Estimated by a model fitted to DFT

hexagonal GaN, interstitial Cu next to interstitial Mn by surrogate HSE06 -> neutral binding energy 0.89 eV
α-SnO in P4/nmm, molybdenum replacing a tin atom paired with sodium replacing a tin atom by ML-HSE06 -> stabilization energy of the pair in Mo_Sn(+2) + Na_Sn(-1) → Mo_Sn–Na_Sn(+1) 0.56 eV
wurtzite AlN, Si on Al's site next to interstitial Cr by surrogate HSE06 -> pair binding energy (Si_Al(+1) + Cr_i(-1) + e⁻ → Si_Al–Cr_i(-1)) 1.57 eV
α-Al2O3, nearest-neighbour pair of an extra Be atom between lattice sites and the Ni_i defect by ML-estimated HSE06 -> fixed-charge binding energy for Be_i(+2) + Ni_i(+1) → Be_i–Ni_i(+3) -0.73 eV